Neural-network predictions (not first-principles results):

Task: estimate the ML-hybrid DFT (HSE06) result for LaSbS3(100) (space group Pna21) (from the bulk band edges).
Answer: valence band maximum below the vacuum level 5.36 eV

Task: estimate the ML-r2SCAN+rVV10 with HSE06 band edges result for the Hf (10-10)–1L MoTe2 interface (remark: this method failed a lab check).
Answer: Schottky barrier height for electrons 0.73 eV

Task: estimate the ML-DFT (r2SCAN) result for the (110) surface plane of lithium cobalt carbide (LiCo3C) (space group Pm-3m).
Answer: work function Φ 3.98 eV

Task: estimate the ML-DFT (r2SCAN) result for Nb3Mo2WO12F6 (space group P4/mmm).
Answer: plasma frequency ω_p 2.85 eV

Q: What does ML-DFT (r2SCAN) give for rubidium nickel selenide (Rb2NiSe3) (space group P-1)?
A: The total (electronic + ionic) dielectric constant is 8.9.

Task: estimate the ML-DFT (r2SCAN) result for the (10-11) surface plane of BaZnGa intermetallic (space group P-6m2).
Answer: hydrogen adsorption energy calculated with the r²SCAN functional -0.45 eV

Q: What does ML-r2SCAN+rVV10 give for the (0001) surface plane of potassium calcium gold fluoride (KCaAu3F18) (space group R-3)?
A: The surface energy γ is 0.15 J m-2.

Q: What does ML-DFT (r2SCAN) give for Ta18Mo15Ir2Os intermetallic (space group P42/mmc)?
A: The shear modulus G is 112 GPa.

Task: estimate the ML-r2SCAN+rVV10 result for NaF (001) with a Cu (001) overlayer (remark: this method failed a lab check).
Answer: ideal work of separation 0.38 J m-2

Q: What does ML-r2SCAN+rVV10 give for amorphous Sn64In21Ga15 oxide (remark: a learned potential made the glass)?
A: The energy of formation is -1.79 eV/atom.

Task: estimate the ML-BEEF-vdW, on RPBE's structures result for the (001) surface plane of strontium cobalt silicide (SrCo2Si2) (space group I4/mmm).
Answer: BEEF-vdW sulfur adsorption energy E_ads -2.30 eV

Q: What does ML-DFT (r2SCAN) give for Ag16ZnB15Se32(110) (space group I-4)?
A: The surface energy γ is 0.26 J m-2.

Task: estimate the ML-DFT (r2SCAN) result for AgAlSnSe4 (space group I-4).
Answer: r2SCAN electronic dielectric constant 6.94

Q: What does ML-DFT (r2SCAN) give for La10Sc3GaSn4 intermetallic (space group P321)?
A: The plasma frequency ω_p is 1.54 eV.

Task: estimate the ML-DFT (r2SCAN) result for LiBO2 (space group Pca21).
Answer: formation enthalpy -2.54 eV/atom

Task: estimate the ML-DFT (r2SCAN) result for the TiC–6H-SiC (000-1) interface.
Answer: interfacial energy γ 1.07 J m-2

Q: What does ML-r2SCAN+rVV10 give for CaAgInSe3 (space group Cm)?
A: The formation enthalpy is -0.98 eV/atom.

Task: estimate the ML-r2SCAN+rVV10 result for a two-layer LaAgP2Se6 slab (remark: this method failed a lab check).
Answer: W_sep 0.261 J m-2

Q: What does ML-HSE06+SOC give for GaN/In0.375Ga0.625N on GaN(0001) (remark: this method failed a lab check)?
A: The conduction band lineup (In0.375Ga0.625N measured from GaN) is -0.96 eV.

Task: estimate the ML-DFT (r2SCAN) result for VPt9Mg2 (space group P4/mmm).
Answer: plasma frequency ω_p 4.11 eV

Task: estimate the ML-r2SCAN+rVV10 with HSE06 band edges result for the VSe2–1L ZrSe2 interface (remark: this method failed a lab check).
Answer: Schottky barrier height for electrons 0.36 eV

Q: What does ML-r2SCAN+rVV10 give for R-3m RbHoS2(10-14) on Pna21 BeSiN2(010) (remark: this method failed a lab check)?
A: The ideal work of separation is 0.93 J m-2.

Q: What does ML-r2SCAN+U and HSE06 give for magnesium iron tantalum oxide (Mg2FeTaO6) (space group P1)?
A: The total (electronic + ionic) dielectric constant is 20.3.

Q: What does ML-DFT (r2SCAN) give for vanadium chromium boride (VCrB) (space group Fmmm)?
A: The formation enthalpy is -0.44 eV/atom.

Task: estimate the ML-DFT (r2SCAN) result for amorphous Se75Ti25 oxide (remark: a learned potential made the glass).
Answer: ΔE_f -1.78 eV/atom

Task: estimate the ML-DFT (r2SCAN) result for barium dysprosium thorium telluride (Ba2Dy2ThTe5) (space group C2/m) (remark: without LO-TO splitting).
Answer: highest optical phonon frequency at Γ 151 1/cm

Task: estimate the ML-r2SCAN0 result for FeTeH7 (space group P63mc).
Answer: total (electronic + ionic) dielectric constant 7.2

Q: What does ML-DFT (r2SCAN) give for the (0001) surface plane of potassium lanthanum arsenide (K3LaAs2) (space group P-3m1)?
A: The valence band maximum below the vacuum level is 1.71 eV.

Q: What does ML-r2SCAN with HSE06's shift give for non-crystalline 68HfO2–22TiO2–10SnO2 (mol%) (remark: a learned potential made the glass; this method failed a lab check)?
A: The estimated optical gap E_opt from Tauc extrapolation is 4.25 eV.

Task: estimate the ML-r2SCAN+rVV10 result for Sc6MoIr2Au2O8 (space group P21/c).
Answer: shear modulus G 64 GPa

Q: What does ML-r2SCAN with HSE06 band edges give for the Y5Si3–ZnO (10-10) interface (remark: this method failed a lab check)?
A: The Schottky barrier height for electrons is -0.25 eV.

Q: What does ML-hybrid DFT (HSE06) give for Tl on Mg's site in MgS (space group Fm-3m) (remark: further charges may be stable)?
A: The (0/−) charge transition level above the VBM is 2.10 eV.